{"formula": "Ca3LaAs3", "sg": "P213", "case": "Ca migration by the interstitial mechanism, charge: 2, path: the easiest", "xc": "ML-HSE06 on a learned potential's paths", "migration energy barrier [eV]": 0.52}
{"formula": "Rb2LiNbO4", "sg": "Cmc21", "case": "Rb migration by the vacancy mechanism, charge: 3, path: the easiest", "xc": "ML-HSE06 on a learned potential's paths", "migration energy barrier [eV]": 0.45}
{"formula": "InAu2Pd5", "sg": "I4/mmm", "case": "gold vacancy diffusion, path: the easiest", "xc": "ML-r²SCAN on a learned potential's paths", "migration energy barrier [eV]": 1.16}
{"formula": "Ti2CaO4", "sg": "Cmcm", "case": "oxygen interstitial migration, ion charge: -2, path: the easiest", "xc": "ML-r²SCAN+U on a learned potential's paths", "migration energy barrier [eV]": 0.36}
{"formula": "SnAuK", "sg": "C2/m", "case": "gold interstitial migration, path: the easiest", "xc": "ML-r²SCAN on a learned potential's paths", "migration energy barrier [eV]": 0.39}
{"formula": "CaCu2P2", "sg": "I4/mmm", "case": "Ca migration by the interstitial mechanism, path: the easiest", "xc": "ML-r²SCAN on a learned potential's paths", "migration energy barrier [eV]": 0.61}
{"formula": "Sn3Y", "sg": "C2/m", "case": "tin interstitial migration, path: the easiest", "xc": "ML-r²SCAN on a learned potential's paths", "migration energy barrier [eV]": 0.17}
{"formula": "H8C7SBrNO4", "sg": "P-1", "case": "oxygen interstitial migration, path: the easiest", "xc": "ML-r²SCAN on a learned potential's paths", "migration energy barrier [eV]": 0.65}